Machine-learning estimates for possibly hypothetical materials (not first-principles results).

interface of In0.125Al0.0625Ga0.8125As0.125Sb0.875 with AlAs1−xSbx (x = 0.625), pseudomorphic on In0.75Al0.25As(001); ML-HSE06 with spin–orbit coupling (remark: this method failed a lab check); valence band step from AlAs0.375Sb0.625 to In0.125Al0.0625Ga0.8125As0.125Sb0.875: 0.68 eV
triclinic Y3Co4Sn3Ir6 [P-1, #2]; ML-r2SCAN; ρ(300 K): 104 μΩ·cm
TiS on a ZnS(110) substrate; ML-r2SCAN; interface energy per unit area: 0.52 J m-2
cubic Zn3BeSe4 [P-43m, #215], lithium substitutional on zinc (Li_Zn); ML-r²SCAN with HSE06 band edges (remark: further charges may be stable); (0/−1) CTL above the VBM: 0.19 eV
IrSi(010) [Pnma]/Nb3Al2C(100) [P4132] interface; ML-r²SCAN+rVV10 (remark: this method failed a lab check); separation work: 3.95 J m-2
SrLu2O4 [Cmcm]; ML-PBE0; E_f: -3.46 eV/atom
Ag7Au2 [P-62m], (10-10) surface; ML-r2SCAN; E_surf: 0.97 J m-2
Al0.5625Ga0.4375N/In0.375Al0.625N on Al0.625Ga0.375N(0001); ML-HSE06 with spin–orbit coupling (remark: this method failed a lab check); valence band step from In0.375Al0.625N to Al0.5625Ga0.4375N: -0.54 eV
monoclinic LaNbN3 [P21/c, #14], temperature: 300; ML-r2SCAN; isotropic average of the lattice thermal conductivity tensor at 300 K without isotopic disorder (phonon Boltzmann equation, r2SCAN meta-GGA): 4.6 W/mK
Rb2Au3In [Pmma]; ML-r2SCAN; estimated electronic band gap: 0.00 eV
cubic K2AmTeO6 [Fm-3m, #225]; ML-r2SCAN; bulk elastic modulus: 126 GPa
tetragonal PtTe [I41/amd, #141], (114) slab; ML-PBEsol; work function Φ: 4.78 eV